Surrogate-model predictions

At the ML-estimated r2SCAN+rVV10 level, a Sr(001) coating on zircon-structured YVO4(110) (remark: this method failed a lab check: a work of adhesion's change between two substrates) shows a work of separation of 1.1 J/m2.